ML estimates for possibly hypothetical materials (not first-principles results)

We ran ML-r²SCAN with HSE06 band edges on the CdSe(0001)/GdB₆ interface (remark: this method failed a lab check; 4f levels left out) and found that its hole barrier is 1.91 eV.
We ran ML-r2SCAN on tetragonal Ba₂Pt₄Fe₃Si (barium platinum iron silicide) [P4̄m2] and found that its interband ε2 (2 eV) is 16.4.
When tetragonal intermetallic Ti₃Co₂Al [P4/mmm] is calculated with ML-r2SCAN, the permittivity at 633 nm (ε2) is 21.2.
We ran ML-r²SCAN + SOC on ZnTc6TeI14 [Cmc21] and found that its valence spin splitting is 11.10 meV.
When orthorhombic Co₂As₆PtC₆ [Pmm2] (300 K) is calculated with ML-r2SCAN, the tunnelling percent of conductivity is 0.5.
We ran ML-r²SCAN+U on tetragonal CaTi₂O₄ (calcium titanium oxide) [I4₁/a] (300 K) and found that its frequency below which heat is carried (90%) is 235 cm-1.
When rhombohedral Li₃Zr₃TiN₈ (lithium zirconium titanium nitride) [R3̄m] is calculated with ML-r2SCAN, the reflectance (650 nm) is 20.8 %.
When As2TeSe2 [Pmn21] is calculated with ML-r²SCAN + SOC, the conduction spin splitting coefficient α is 0.7341 eV Å.